# Neural-network predictions for possibly hypothetical materials

Crystal  Method  Remark  Density [g/cm^3]
a-La₁₉.₄W₁₂.₉O₆₇.₇  ML-r²SCAN+rVV10  a learned potential made the glass  6.43
amorphous Y74Ca26 oxide  ML-r²SCAN+rVV10  a learned potential made the glass  4.54
a-Al₃₈.₁Si₁.₆O₆₀.₃  ML-r²SCAN+rVV10  a learned potential made the glass  3.16
a-Hf–La–Al–O–N (28.7 at.% Hf, 5.4 at.% La, 4.2 at.% Al, 42 at.% O and 19.8 at.% N)  ML-r²SCAN+rVV10  a learned potential made the glass  8.72
a-Hf₁₇.₅Zr₁₁.₁Ti₃La₂O₆₆.₃  ML-r²SCAN+rVV10  a learned potential made the glass  7.49
a-Sn₁₃.₈In₉.₇Ga₈.₉Al₄.₈O₆₂.₈  ML-r²SCAN+rVV10  a learned potential made the glass  6.05
amorphous Sb20Ga19Te11S50  ML-r²SCAN+rVV10  a learned potential made the glass  4.16
a-Pb₂₀.₃Bi₁₅.₉Ga₇.₉O₅₅.₉  ML-r²SCAN+rVV10  a learned potential made the glass  7.87
a-GeSb (atomic ratio Ge:Sb = 69:31)  ML-r²SCAN+rVV10  a learned potential made the glass  5.64
a-GeSeS (atomic ratio Ge:Se:S = 55:27:18)  ML-r²SCAN+rVV10  a learned potential made the glass  4.45
a-SnGeSbSe (atomic ratio Sn:Ge:Sb:Se = 31:13:15:41)  ML-r²SCAN+rVV10  a learned potential made the glass  5.50
amorphous Sb32Ge15Se53  ML-r²SCAN+rVV10  a learned potential made the glass  5.07
amorphous Ti67Nb17Zr10Ga6 oxide  ML-r²SCAN+rVV10  a learned potential made the glass  4.31
a-Nb₂₀.₉Y₅.₁B₃.₅Al₂.₂O₆₈.₄  ML-r²SCAN+rVV10  a learned potential made the glass  4.33
amorphous In80W14Al6 oxide  ML-r²SCAN+rVV10  a learned potential made the glass  6.80
a-Si–Ti–B–O–N (34.1 at.% Si, 3.7 at.% Ti, 3.3 at.% B, 15.3 at.% O and 43.6 at.% N)  ML-r²SCAN+rVV10  a learned potential made the glass  2.95